amorphous SiO2/HfO2 with an oxide layer of 50% Ho and 50% Lu by ML-DFT (r2SCAN) (remark: a learned potential made the glass; this method failed a lab check; the HfO2 is largely crystalline) => threshold voltage shift ΔV$_{th}$ -0.287 V
a-SiO$_2$/(Pa,Ti)O$_x$/a-HfO$_2$ (interlayer with Pa:Ti = 50:50 and 3.6×10¹⁴ cations cm⁻²) by ML-DFT (r2SCAN) (remark: a learned potential made the glass; this method failed a lab check; the HfO2 is largely crystalline) => threshold voltage shift ΔV$_{th}$ -0.150 V
amorphous SiO$_2$/HfO$_2$ with a mixed-oxide dipole layer (75% In, 25% P) by ML-DFT (r2SCAN) (remark: a learned potential made the glass; this method failed a lab check; the HfO2 is largely crystalline) => threshold voltage shift ΔV$_{th}$ -0.190 V
amorphous SiO$_2$/HfO$_2$ with a mixed-oxide dipole layer (75% In, 25% Ga) by ML-DFT (r2SCAN) (remark: a learned potential made the glass; this method failed a lab check; the HfO2 is largely crystalline) => threshold voltage shift ΔV$_{th}$ -0.109 V
amorphous SiO$_2$/HfO$_2$ with a mixed-oxide dipole layer (75% Ag, 25% V) by ML-DFT (r2SCAN) (remark: a learned potential made the glass; this method failed a lab check; the HfO2 is largely crystalline) => threshold voltage shift ΔV$_{th}$ -0.843 V
amorphous SiO$_2$/HfO$_2$ with a mixed-oxide dipole layer (75% Po, 25% Eu) by ML-DFT (r2SCAN) (remark: a learned potential made the glass; this method failed a lab check; the HfO2 is largely crystalline) => threshold voltage shift ΔV$_{th}$ -0.819 V
amorphous SiO$_2$/HfO$_2$ with a mixed-oxide dipole layer (75% Ga, 25% Be) by ML-DFT (r2SCAN) (remark: a learned potential made the glass; this method failed a lab check; the HfO2 is largely crystalline) => threshold voltage shift ΔV$_{th}$ 0.131 V
amorphous SiO$_2$/HfO$_2$ with a mixed-oxide dipole layer (75% Sm, 25% W) by ML-DFT (r2SCAN) (remark: a learned potential made the glass; this method failed a lab check; the HfO2 is largely crystalline) => threshold voltage shift ΔV$_{th}$ -0.359 V